Machine-learning estimates, not calculations

I4/mmm Pt2Si(112) on P4/mbm Ta3B2(111)
functional: ML-predicted r2SCAN+rVV10
interfacial work of separation: 4.14 J/m2

Fm-3m Pt(110) on P63/mmc MoS2(0001)
functional: ML-predicted r2SCAN+rVV10
remark: this method failed a lab check: work of separation
interfacial work of separation: 1.74 J/m2